Machine-learning estimates for known or invented materials:

Task: estimate the ML-r2SCAN result for silicon aluminum oxynitride glass (Al/(Si+Al) = 0.09, N/(N+O) = 0.85) (remark: a learned potential made the glass).
Answer: static dielectric constant 8.2

Q: What does ML-r2SCAN give for P0.57B0.33K0.1O1.97 glass (remark: a learned potential made the glass)?
A: The static dielectric constant is 4.87.

Task: estimate the ML-r2SCAN result for amorphous Hf53Li29Al18 oxide (remark: a learned potential made the glass).
Answer: static dielectric constant 15.0

Task: estimate the ML-r2SCAN result for amorphous Si75B25 oxynitride with 32% N (remark: a learned potential made the glass).
Answer: static dielectric constant 4.76

Q: What does ML-r2SCAN give for amorphous Zn53In39Sn8 oxide (remark: a learned potential made the glass)?
A: The static dielectric constant is 14.7.

Q: What does ML-r2SCAN give for Te0.6Sn0.14Ta0.13Si0.13 glass (remark: a learned potential made the glass)?
A: The static dielectric constant is 23.3.

Q: What does ML-r2SCAN give for Al0.9Sr0.1O1.45 glass (remark: a learned potential made the glass)?
A: The static dielectric constant is 8.9.

Task: estimate the ML-r2SCAN result for Hf0.6Zr0.26Al0.14O1.93 glass (remark: a learned potential made the glass).
Answer: static dielectric constant 19.1

Q: What does ML-r2SCAN give for Hf0.64Si0.21Y0.15O1.93 glass (remark: a learned potential made the glass)?
A: The static dielectric constant is 15.1.

Q: What does ML-r2SCAN give for Si-N glass (45 at.% N, balance Si, 2.558 g/cc) (remark: a learned potential made the glass)?
A: The static dielectric constant is 10.6.

Task: estimate the ML-r2SCAN result for Hf0.48Ti0.31Al0.21O1.9 glass (remark: a learned potential made the glass).
Answer: static dielectric constant 19.3

Q: What does ML-r2SCAN give for Hf0.82Ti0.09Ta0.09O2.04 glass (remark: a learned potential made the glass)?
A: The static dielectric constant is 19.9.